Estimates, from a fitted model

For each compound: ML-estimated characteristic Debye temperature [kelvin]; ML-estimated melting point [K]; ML-estimated Young modulus [GPa]; ML-estimated mean atomic volume [Å³]
Ag2.31Ga0.69 | 210 914 77 16.62
Hf5NiSn2 | 259 2029 170 20.4
Al2BPd5 | 307 1485 165 13.30
Sr2Fe3As2O2 | 287 1627 120 16.65
BeZn3Se3.9O0.1 | 302 1596 86 20.9
KIr2As2 (I4/mmm) | 206 1519 81 21.0
PrIr0.5Ni0.5 | 164 1275 55 22.3
MoNbGd | 230 1667 101 20.9
Sn20TeSb4 | 182 557 56 28.5
MnAlFeIr | 356 1828 220 13.07
Ca2.98Y0.02Sb1.5Bi0.5 | 224 1661 53 31.6
La3Gd2Sb6Pd26 | 236 1555 118 17.81
W0.25Mo0.75Si2.06 | 701 2234 409 13.39
TmAsO | 284 1806 111 16.80
Si4Pd | 463 1083 159 16.04
CuGaZnSe3 | 264 1332 78 22.1
EuCo0.7Rh1.3As2 | 231 1469 100 18.21
Sn6Ni6Y | 328 1376 155 17.26
Cr0.3Fe0.7Ge | 421 1209 194 13.33
Cr0.09Mn0.91P | 560 1407 242 12.86
Be2P4Sn | 492 1306 133 17.28
Fe2RbO3 | 343 1501 80 14.91
SrGa9Co2 | 320 1010 118 17.38
EuAs2Rh (P4/nmm) | 240 1460 94 20.5
Ir0.5684Sr0.0116Rh0.36Se2 (Pa-3) | 239 1456 116 18.71
CuPdBi2 (P6_3/mmc, no. 194) | 176 848 73 21.6
Mo0.95Ta0.05 | 446 2758 331 15.58
Ti3Al0.1Ga0.9 | 436 1711 149 16.55
CdAgLa4 | 153 971 41.7 31.8
MnFeNiSi | 460 1522 225 11.40
HfSbRh | 297 2031 179 20.0
Mn3N7 | 426 962 94 12.44